Estimates, from a fitted model

For each compound: ML-estimated heat conductivity [W m⁻¹ K⁻¹]; ML-estimated hardness [GPa]; ML-estimated formation enthalpy [eV/atom]
AlBa2S6Sb: 0.69 2.06 -1.48
Bi2RuV6: 5.7 4.87 -0.09
La0.05Nd0.95SbSe2O: 1.38 2.03 -1.73
Ti0.9Nb0.1Si2: 41.6 9.9 -0.59
GeMgO4SiSr3: 1.67 6.1 -2.43
Pnma PBr3S: 0.97 0.59 -0.46
Ca1.008Mg0.984Fe0.005Mn0.003N0.1C1.9O6: 5.7 3.68 -2.35
O2PdRb2: 2.22 3.09 -1.21
Zn8Sn3Ge: 26.8 3.17 -0.02
Ni4YB3O10: 4.56 10.2 -2.24
P21/c S5Ta2: 3.03 3.79 -1.01
R-3 Sr0.5Ca0.504Mg0.982Mn0.003Fe0.011C2O6: 3.52 4.28 -2.40
AuGeSe: 8.5 2.92 -0.14
P-3m1 As2BaCa2: 3.10 2.54 -1.35
CdO2Sn: 3.02 2.89 -1.34
Ge2Mn3Na2S10: 1.85 2.41 -0.85
Pnma Bi2In2Yb: 7.2 1.22 -0.43
ordered AlP0.5As0.5: 30.1 6.8 -0.71
P63/mcm K5NiSb3: 0.94 1.39 -0.47
C2 CaGe4O9: 3.07 7.8 -2.21
AlO3Tm: 6.9 12.4 -3.77
Yb5Si2.75Ge1.25: 1.30 4.17 -0.74
Cu2Rh3Si3Ti3: 6.0 8.8 -0.76
Gd0.25La0.75H3: 3.11 4.53 -0.61